Output of a DFT surrogate for known or invented materials.

Q: What does ML-r²SCAN+rVV10 give for amorphous gallium-arsenic-selenium (33 at.% Ga, 8 at.% As and 59 at.% Se) (remark: a learned potential made the glass)?
A: The mass density is 4.68 g/cm3.

Task: estimate the ML-r²SCAN+rVV10 result for amorphous Si95Zr5 oxynitride with 20% N (remark: a learned potential made the glass).
Answer: mass density 2.55 g/cm3

Task: estimate the ML-r²SCAN+rVV10 result for a-La14.2Al10.1Ti6.7Hf6.4O62.6 (remark: a learned potential made the glass).
Answer: mass density 5.76 g/cm3

Task: estimate the ML-r²SCAN+rVV10 result for a-Al18.6Ba11.2P8.9O61.3 (remark: a learned potential made the glass).
Answer: mass density 3.72 g/cm3

Q: What does ML-r²SCAN+rVV10 give for amorphous germanium-tellurium-selenium (48 at.% Ge, 37 at.% Te and 15 at.% Se) (remark: a learned potential made the glass)?
A: The mass density is 5.32 g/cm3.

Task: estimate the ML-DFT-r2SCAN result for iron-cobalt-tantalum-niobium metallic glass (42 at.% Fe, 36 at.% Co, 12 at.% Ta and 10 at.% Nb) (remark: a learned potential made the glass).
Answer: mass density 9.79 g/cm3

Task: estimate the ML-r²SCAN+rVV10 result for amorphous Ta71Mg27Y2 oxide (remark: a learned potential made the glass).
Answer: mass density 7.03 g/cm3

Task: estimate the ML-r²SCAN+rVV10 result for amorphous Si51Al34B15 oxide (remark: a learned potential made the glass).
Answer: mass density 2.35 g/cm3

Q: What does ML-r²SCAN+rVV10 give for a-Si24.5B8.9Sr2.1O64.5 (remark: a learned potential made the glass)?
A: The mass density is 2.29 g/cm3.

Task: estimate the ML-r²SCAN+rVV10 result for amorphous tin-antimony-selenium (10 at.% Sn, 29 at.% Sb and 61 at.% Se) (remark: a learned potential made the glass).
Answer: mass density 5.25 g/cm3

Q: What does ML-r²SCAN+rVV10 give for amorphous Hf54Si27La19 oxide (remark: a learned potential made the glass)?
A: The mass density is 6.90 g/cm3.

Q: What does ML-r²SCAN+rVV10 give for amorphous Zr96Ti4 oxide (remark: a learned potential made the glass)?
A: The mass density is 5.47 g/cm3.

Task: estimate the ML-r²SCAN+rVV10 result for a-La36.5Si4.5O49.6N9.4 (remark: a learned potential made the glass).
Answer: mass density 5.99 g/cm3

Task: estimate the ML-r²SCAN+rVV10 result for amorphous Mg-doped Ga2O3 (4 cation % Mg) (remark: a learned potential made the glass).
Answer: mass density 5.17 g/cm3

Task: estimate the ML-r²SCAN+rVV10 result for a-Hf20.6Nb7.1Si4.5O67.8 (remark: a learned potential made the glass).
Answer: mass density 7.20 g/cm3

Task: estimate the ML-r²SCAN+rVV10 result for amorphous Ba10W69S21 (remark: a learned potential made the glass).
Answer: mass density 12.71 g/cm3

Q: What does ML-r²SCAN+rVV10 give for amorphous Mg22Te40Se38 (remark: a learned potential made the glass)?
A: The mass density is 4.84 g/cm3.

Q: What does ML-DFT-r2SCAN give for iron-yttrium-germanium metallic glass (70 at.% Fe, 16 at.% Y and 14 at.% Ge) (remark: a learned potential made the glass)?
A: The mass density is 6.77 g/cm3.

Q: What does ML-r²SCAN+rVV10 give for amorphous silver-silicon-tellurium (8 at.% Ag, 34 at.% Si and 58 at.% Te) (remark: a learned potential made the glass)?
A: The mass density is 4.83 g/cm3.

Q: What does ML-r²SCAN+rVV10 give for amorphous Ta88In12 oxide (remark: a learned potential made the glass)?
A: The mass density is 7.48 g/cm3.

Task: estimate the ML-r²SCAN+rVV10 result for a-Bi15.4Zr13.3Ti7.2O64.1 (remark: a learned potential made the glass).
Answer: mass density 6.74 g/cm3

Q: What does ML-DFT-r2SCAN give for iron-tungsten-boron metallic glass (74 at.% Fe, 10 at.% W and 16 at.% B) (remark: a learned potential made the glass)?
A: The mass density is 9.10 g/cm3.

Q: What does ML-r²SCAN+rVV10 give for amorphous As58Al21Zn21 oxide (remark: a learned potential made the glass)?
A: The mass density is 4.18 g/cm3.

Task: estimate the ML-r²SCAN+rVV10 result for a-(La0.89Lu0.11)2O3 (remark: a learned potential made the glass).
Answer: mass density 6.48 g/cm3